## Mg8InAl2 in Immm
ML-r2SCAN results
small-sphere absorption in water over the 400–700 nm range: 6.10 μm²/μm³

## AlZn₂Mg₆ in Immm
ML-r2SCAN results
small-sphere absorption in water over the 400–700 nm range: 6.27 μm²/μm³

## Cd₃Li₆Ge₂As₅ in Pmmn
ML-r2SCAN results
small-sphere absorption in water over the 400–700 nm range: 7.82 μm²/μm³

## Mg6AuSn in P4/mmm
ML-r2SCAN results
small-sphere absorption in water over the 400–700 nm range: 10.9 μm²/μm³

## Rh5Al in C2/m
ML-r2SCAN results
small-sphere absorption in water over the 400–700 nm range: 9.7 μm²/μm³

## Bi₈AgIr₃ in R3̄
ML-r2SCAN+rVV10 results
small-sphere absorption in water over the 400–700 nm range: 11.8 μm²/μm³

## Ga₄YPdSc in P4/mmm
ML-r2SCAN results
small-sphere absorption in water over the 400–700 nm range: 14.4 μm²/μm³

## AgCo₂Ba₃ in R3̄c
ML-r2SCAN results
small-sphere absorption in water over the 400–700 nm range: 22.1 μm²/μm³

## Ga₄Ni₂LaSr in Amm2
ML-r2SCAN results
small-sphere absorption in water over the 400–700 nm range: 18.4 μm²/μm³

## La2Rh3Pd2B4 in Fmmm
ML-r2SCAN results
small-sphere absorption in water over the 400–700 nm range: 16.1 μm²/μm³

## MnTaY₂Si₂ in P4̄m2
ML-r2SCAN results
small-sphere absorption in water over the 400–700 nm range: 14.5 μm²/μm³

## La2Cu5Ca in Cmcm
ML-r2SCAN results
small-sphere absorption in water over the 400–700 nm range: 25.8 μm²/μm³